# Estimates from a network trained on simulations

According to ML-r2SCAN with HSE06's shift, amorphous Zr45Ti32Bi18Hf5 oxide (remark: a learned potential made the glass; this method failed a lab check) has an estimated E_g (Tauc) of 4.00 eV.

At the ML-r2SCAN+rVV10 with HSE06 band edges level, a cubic MnO(100)/tetragonal CuGaSe2(110) heterostructure shows a valence band discontinuity ΔE_v (positive if higher in MnO) of -0.63 eV.

At the ML-DFT (r2SCAN) level, a (001)-oriented Ti5Hf5As3O2 surface (Pnma) shows a specific surface energy of 1.91 J m⁻².

At the ML-r2SCAN+rVV10 with HSE06 band edges level, AgMg(110) bonded to matlockite-structured LaOBr(001) shows a barrier height Φ_Bn of 1.19 eV.

According to ML-DFT (r2SCAN), Mn3Pb (P4/m) has an incompressibility of 60 GPa.

According to ML-HSE06 + spin-orbit coupling, the AlP0.1875Sb0.8125/MgSe0.875Te0.125 heterojunction, strained to InP (001) (remark: this method failed a lab check) has a conduction band discontinuity ΔE_c (positive if higher in MgSe0.875Te0.125) of -0.06 eV.

At the ML-r2SCAN+rVV10 level, a-(SiO2)0.821(GeO2)0.154(Al2O3)0.026 (remark: a learned potential made the glass) shows a density of 2.46 g/cm³.

According to ML-DFT (r2SCAN), Sc3O3N (R-3m) has a high-frequency dielectric constant ε_∞ (r2SCAN) of 5.31.

At the ML-r2SCAN+rVV10 level, a-Ge26As10Sb31Se33 (at.%) (remark: a learned potential made the glass) shows a ΔE_form of -0.02 eV/atom.

According to ML-r2SCAN, quasi-harmonic to first order, HfCa2O4 (C2/m) has a mean linear thermal expansion coefficient at room temperature from r2SCAN of 9.1 ppm/°C.

At the ML-r2SCAN+rVV10 level, RuAl(110) bonded to wolframite-structured InTaO4(010) (remark: this method failed a lab check) shows a work of separation (WoS) of 1.70 J m⁻².

At the ML-DFT (r2SCAN) level, a pair of Cr_Te and Te_Cr antisite defects in Bi9Cr7Te13 (Cmcm) (charge: 0) shows a close anti-site pair energy of 3.04 eV.

At the ML-r2SCAN+U and HSE06 level, CaCsF5 (P2_12_12_1) shows a total (electronic + ionic) dielectric constant of 8.3.

According to ML-hybrid DFT (HSE06), a (11-20)-oriented Sn2MgBaSe6 surface (P-62m) (from the bulk band edges) has a valence band maximum below the vacuum level of 6.13 eV.

At the ML-r2SCAN with HSE06 band edges level, a vacancy on the N sublattice (V_N) in FeCoBa4N4 (Cm) (remark: further charges may be stable) shows a transition level ε(0/−) measured from the VBM of 1.19 eV.

According to ML-r2SCAN+rVV10, a-(SrO)0.55(SiO2)0.38(ZrO2)0.07 (remark: a learned potential made the glass) has an elastic modulus (E) of 65 GPa.

According to ML-r2SCAN+rVV10, Al3Sc(111) bonded to HfO2(101) (tetragonal zirconia type) (remark: this method failed a lab check) has a work of separation (WoS) of 1.17 J m⁻².

According to ML-DFT (r2SCAN), the Lu5Si3–O-terminated diamond(111) interface has an energy per unit interface area of -6.36 J m⁻².

At the ML-DFT (r2SCAN) level, the interface between CaSr and amorphous ZrO2 (remark: a learned potential made the glass; this method failed a lab check) shows an effective work function (EWF) of 3.50 eV.

At the ML-HSE06 + spin-orbit coupling level, the In0.375Ga0.625As0.5625Sb0.4375/InAs heterojunction, strained to GaSb (001) (remark: this method failed a lab check) shows a conduction band discontinuity ΔE_c (positive if higher in InAs) of -0.32 eV.

At the ML-DFT (r2SCAN) level, Co49Fe29B22 amorphous alloy (at.%) (remark: a learned potential made the glass) shows a density of 7.93 g/cm³.

According to ML-r2SCAN+rVV10, 2L-AuSe2Cl (remark: this method failed a lab check) has an interlayer separation energy of 0.286 J m⁻².

At the ML-r2SCAN with HSE06's shift level, amorphous Ga25Te41S34 (remark: a learned potential made the glass; this method failed a lab check) shows an estimated E_g (Tauc) of 0.76 eV.

At the ML-DFT (r2SCAN) level, a (10-1)-oriented Ho6C3Se2 surface (C2/m) shows a specific surface energy of 0.91 J m⁻².